trigonal PrScIrO6 in P-31c by ML-r²SCAN+U -> E_f -2.48 eV atom⁻¹
amorphous (TiO2)0.58(SiO2)0.42 by ML-r2SCAN (remark: a learned potential made the glass) -> formation energy -2.93 eV atom⁻¹
SiGe in R-3m, (10-14) surface by ML-r2SCAN -> IP 4.85 eV
Ho6InTe4S in C2/m, neutral In vacancy, In-rich by ML-r²SCAN+rVV10 -> E_form 2.38 eV
amorphous (SiO2)0.844(Y2O3)0.133(Ta2O5)0.023 by ML-HSE06 (remark: a learned potential made the glass) -> predicted E_gap (incl. tail states) 5.71 eV
(001) monoclinic Li2AgAuGa4O8 surface in P2/m by ML-r²SCAN+U -> IP 3.99 eV
cubic beryllium sulfide in F-43m, interstitial beryllium diffusion, ion charge: 2, path: the easiest by ML-HSE06 on a learned potential's paths -> barrier height for migration 0.78 eV
tetragonal LiMnSb in P4/nmm, 300 K by ML-r2SCAN -> lattice contribution to thermal conductivity in the isotopically pure limit 6.5 W/mK
tetragonal SmIrIn5 in P4/mmm by ML-r2SCAN -> E_f -0.52 eV atom⁻¹
orthorhombic ZnPt2Al5 in Immm by ML-r2SCAN -> K_0 122 GPa
cation-ordered rocksalt lithium orthoniobate, point defect W_Nb by ML-HSE06 (remark: further charges may be stable) -> ε(0/1+) − E_v 4.40 eV
amorphous Ge30Si37S33 (at.%) by ML-HSE06 (remark: a learned potential made the glass) -> predicted band gap (tail states excluded) 1.98 eV
(11-1) monoclinic Ba3Sr2Si2N6 surface in C2/c by ML-r2SCAN -> IP 1.77 eV
orthorhombic Co2InSe4 in Imma by ML-HSE06 -> predicted bandgap energy 0.38 eV
rhombohedral BiScTe3 in R3m, point defect Sn_Bi by ML-HSE06 (remark: further charges may be stable) -> acceptor ionization energy (1-/0) 0.02 eV
rhombohedral K3HfMgVSe7 in R-3 by ML-r²SCAN+rVV10 -> E_f -1.32 eV atom⁻¹